Estimates for ideal, clean interfaces

Calculations on cubic CoGa(110) grown on cubic TiW(100) [bcc (100)] with ML-estimated r2SCAN+rVV10 yield a separation work of 3.79 J/m².

With ML-estimated r2SCAN+rVV10, we obtain for cubic YB6(111) grown on trigonal ZrSe2(0001) (remark: this method failed a lab check: work of separation) a separation work of 0.49 J/m².

Calculations on D88 Ti5Si3(10-11) grown on hexagonal Hf3Al3C5(0001) with ML-estimated r2SCAN+rVV10 yield a separation work of 2.97 J/m².

With ML-estimated r2SCAN+rVV10, we obtain for hexagonal NiSb(10-11) grown on Cu3Au-type HfIr3(100) a separation work of 4.08 J/m².

Calculations on monoclinic Pt3Si(10-1) grown on cubic TiW(110) [bcc (110)] with ML-estimated r2SCAN+rVV10 yield a separation work of 4.41 J/m².

With ML-estimated r2SCAN+rVV10, we obtain for cubic FeNi3(110) grown on tetragonal InGaP2(112) [zincblende (110)] (remark: this method failed a lab check: work of separation) a separation work of 2.69 J/m².

With ML-estimated r2SCAN+rVV10, we obtain for rutile-type IrO2(101) grown on monoclinic SrNb2O6(101) (remark: this method failed a lab check: work of separation) a separation work of 1.45 J/m².

With ML-estimated r2SCAN+rVV10, we obtain for cubic YbHg(100) grown on antifluorite Rh2P(110) a separation work of 3.12 J/m².

Calculations on a Sb(0001) coating on YAlO3(010) with ML-estimated r2SCAN+rVV10 (remark: this method failed a lab check: a work of adhesion's change between two substrates) yield an ideal work of separation (W_sep) of 0.89 J/m².

Calculations on Fm-3m Pd(100) on P-3m1 SiTe2(0001) with ML-estimated r2SCAN+rVV10 yield a separation work of 2.35 J/m².

Calculations on orthorhombic Hf3AlN(010) grown on full-Heusler Co2FeAl(110) with ML-estimated r2SCAN+rVV10 yield a separation work of 4.18 J/m².

With ML-estimated r2SCAN+rVV10, we obtain for monoclinic Pd5B2(100) grown on hexagonal BeO(10-10) (remark: this method failed a lab check: work of separation) a separation work of 1.01 J/m².

With ML-estimated r2SCAN+rVV10, we obtain for C2/m AlNbO4(20-1) on C2/c NdNbO4(010) a separation work of 0.94 J/m².

Calculations on I4/mmm Sr4As2O(101) on P42/nmc ZrO2(101) with ML-estimated r2SCAN+rVV10 yield a separation work of 0.89 J/m².

Calculations on I41/amd ZrSiO4(110) on P42/mnm ZnF2(100) with ML-estimated r2SCAN+rVV10 yield a separation work of 2.25 J/m².

With ML-estimated r2SCAN+rVV10, we obtain for a Ni(111) coating on Ni2B(101) (remark: this method has passed no lab check, and failed one on pairs that react) an ideal work of separation (W_sep) of 4.22 J/m².